# Output of a DFT surrogate for materials that may not exist (not first-principles results)

Calculations on an Au(001)/Pd2Si(0001) (Fe2P type) stack with ML-r2SCAN+rVV10 (remark: this method failed a lab check) yield a work of separation of 2.57 J/m².
With ML-r2SCAN with HSE06 band edges, we obtain for substitutional Al on the Ge site in copper zinc germanium sulfide (Cu2ZnGeS4) in I-42m, tetragonal (remark: further charges may be stable) a transition level above valence band (0/-1) of 0.08 eV.
Calculations on the a-SiO2/a-HfO2 interface with Dy–Tl oxide interlayer (cation ratio 50:50) with ML-r2SCAN meta-GGA (remark: a learned potential made the glass; this method failed a lab check; the HfO2 is largely crystalline) yield a threshold shift of -0.796 V.
With ML-r2SCAN+rVV10, we obtain for amorphous Al2O3/In2O3-doped SnO2 (6 mol% Al2O3 and 3.8 mol% In2O3) (remark: a learned potential made the glass) a density of 6.35 g/cm³.
With ML-r2SCAN on a learned potential's paths, we obtain for Sb migration by the vacancy mechanism in Sb11Hf5 in Pm-3m (path: the easiest) a migration barrier of 0.60 eV.
With ML-r2SCAN meta-GGA, we obtain for a neutral O vacancy in C5H4O3 in P212121 (O-rich) a defect formation energy of 2.80 eV.
Calculations on a-Ta2O5-CaO (molar ratio 44.9:55.1) with ML-r2SCAN+rVV10 (remark: a learned potential made the glass) yield a Young's modulus of 82 GPa.
With an ML model of a learned potential, we obtain for amorphous Si64Mg36 oxynitride with 32% N a density of 2.72 g/cm³.
With ML-r2SCAN meta-GGA, we obtain for a-SiO2-Y2O3-La2O3 (molar ratio 72.6:17.8:9.6) (remark: a learned potential made the glass) a formation energy of -3.30 eV/atom.
Calculations on the (102) facet of AlTlAs2 in I-42d, tetragonal (from the bulk band edges) with ML-r2SCAN meta-GGA yield an ionization energy of 5.13 eV.
With ML-r2SCAN meta-GGA, we obtain for a neutral Zn vacancy in Fe3ZnNb2 in P3m1, trigonal (Zn-rich) a defect formation energy of 2.36 eV.
Calculations on an Ag(111)/NaF(110) (rock salt type) stack with ML-r2SCAN+rVV10 (remark: this method failed a lab check) yield a work of separation of 0.48 J/m².